Machine-learning estimates, not calculations

crystal	functional	remark	W_sep [J/m^2]
Fm-3m Al(110) on I41/amd Sn(101)	ML-estimated r2SCAN+rVV10	-	1.28
HfRu(110) [Pm-3m]/ZnAl2O4(110) [Fd-3m] interface	ML-estimated r2SCAN+rVV10	this method failed a lab check: work of separation	2.34
LaBi(100) [Fm-3m]/CaMg2N2(0001) [P-3m1] interface	ML-estimated r2SCAN+rVV10	this method failed a lab check: work of separation	0.82
NbC(100) [Fm-3m]/CsS(011) [Immm] interface	ML-estimated r2SCAN+rVV10	this method failed a lab check: work of separation	0.38
TiAl(101) [P4/mmm]/Pm(0001) [P6_3/mmc] interface	ML-estimated r2SCAN+rVV10	-	2.64
CuAu(001) [P4/mmm]/GaN(0001)A [P6_3mc] interface	ML-estimated r2SCAN+rVV10	this method failed a lab check: work of separation	2.78
Fd-3m MgCu2(110) on P63/mmc Os(0001)	ML-estimated r2SCAN+rVV10	-	3.91
Cu(100) [Fm-3m]/Ti2O(0001) [P-3m1] interface	ML-estimated r2SCAN+rVV10	-	4.31
Co2MnSi(110) [Fm-3m]/Nb4AlC3(0001) [P6_3/mmc] interface	ML-estimated r2SCAN+rVV10	-	4.54
MgBe2N2(0001) [P-3m1]/RbLaO2(0001) [R-3m] interface	ML-estimated r2SCAN+rVV10	-	0.18
Zn2V2O7(110) [C2/m]/InGaO3(0001) [P6_3/mmc] interface	ML-estimated r2SCAN+rVV10	-	1.48
P21/m ZrTe3(001) on Ia-3 Mg3P2(100)	ML-estimated r2SCAN+rVV10	this method failed a lab check: work of separation	0.39
Ba3P2O8(0001) [R-3m]/GeSb2Te4(0001) [R-3m] interface	ML-estimated r2SCAN+rVV10	-	0.25
Ac(111) [Fm-3m]/PtSi(100) [Pnma] interface	ML-estimated r2SCAN+rVV10	-	3.15
HfO2(110) [Pca2_1]/BaSnF6(01-12) [R-3] interface	ML-estimated r2SCAN+rVV10	-	1.9
FeAl6(111) [Cmcm]/BaTe(100) [Fm-3m] interface	ML-estimated r2SCAN+rVV10	this method failed a lab check: work of separation	0.73
Zn2SnO4(001) [Imma] [spinel (100)]/LiF(100) [Fm-3m] interface	ML-estimated r2SCAN+rVV10	-	0.67
Si(110) [Fd-3m]/LiCoO2(10-14) [R-3m] interface	ML-estimated r2SCAN+rVV10	-	1.68
Pm-3n V3Ge(100) on Fm-3m ZrN(100)	ML-estimated r2SCAN+rVV10	-	3.42
HfGe2(010) [Cmcm]/TaNi2(001) [I4/mmm] interface	ML-estimated r2SCAN+rVV10	-	3.66
Al3Sc(111)/TiO2(101) (rutile structure) interface	ML-estimated r2SCAN+rVV10	this method failed a lab check: a work of adhesion's change between two substrates	1.74
Cr3C(010) [Pnma]/LaZn5(11-21) [P6/mmm] interface	ML-estimated r2SCAN+rVV10	-	4.1
Hf3AlN(001) [Cmcm]/Ti3AlN(100) [Pm-3m] interface	ML-estimated r2SCAN+rVV10	-	3.5
Ibam V6Si5(011) on P4/mmm PdHg(110)	ML-estimated r2SCAN+rVV10	-	2.49
P-3m1 TiSe2(0001) on C2/m HgCdO2(010)	ML-estimated r2SCAN+rVV10	this method failed a lab check: work of separation	0.44
TiAl(101)/GaN(11−20) (wurtzite type) interface	ML-estimated r2SCAN+rVV10	this method failed its lab check	2.69
P6/mmm TaB2(0001) on P-3m1 MgO2H2(0001)	ML-estimated r2SCAN+rVV10	this method failed a lab check: work of separation	0.47
K(100) [Im-3m]/BaF2(111) [Fm-3m] interface	ML-estimated r2SCAN+rVV10	this method failed a lab check: work of separation	0.23
Pt(001)/Cu2O(111) (cuprite type) interface	ML-estimated r2SCAN+rVV10	this method failed a lab check: a work of adhesion's change between two substrates	2.53
Pm-3m NbRh3(100) on I4/mmm TiGa3(001)	ML-estimated r2SCAN+rVV10	-	5.36
WC(11-20) [P-6m2]/LaYO3(110) [Pnma] interface	ML-estimated r2SCAN+rVV10	this method failed a lab check: work of separation	1.92
YPt3(110) [Pm-3m]/WC(10-10) [P-6m2] interface	ML-estimated r2SCAN+rVV10	-	4.23